These calculated values have been blurred a little, so none is exact

m-HfO2, complex of Mg at a site normally held by Hf and Ta occupying one Hf site at nearest-neighbour separation / approximate HSE06 (remark: the host may rearrange around Mg_Hf–Ta_Hf(+1); the host may rearrange around Mg_Hf(+2)) / Fermi-level-dependent binding energy at the host's own trapped hole's level: -0.23 eV
SiC, Sn_Si with a neighbouring V_Si in the -2 charge state, 4H, unpaired electrons: 2 / approximate HSE06 / energy barrier for diffusion (excluding formation) (within the (0 0 1) plane): 3.36 eV
wurtzite GaN, O_N-V_N complex / approximate HSE06 / energy lowering upon pairing, O_N(+1) + v_N(+1) → O_N–v_N(+2): -0.82 eV
Hf0.5Zr0.5O2 in hafnia's polar orthorhombic form, with Hf and Zr in alternate (001) planes, O vacancy / approximate HSE06 / position of the -1/-2 level above the VBM: 5.6 eV
monoclinic ZrO2 (P21/c), carbon in place of one oxygen atom paired with chlorine in place of one oxygen atom / approximate HSE06 (remark: a level of C_O–Cl_O may be missing) / transition level above valence band (+4/+3): 2.75 eV
silicon, As_Si-P_Si pair / approximate HSE06 / pair binding energy for a Fermi level at the conduction band's bottom: 0.13 eV
α-quartz SiO2, Zr substituting for Si / approximate HSE06 / 0/-1 level relative to the VBM: 7.45 eV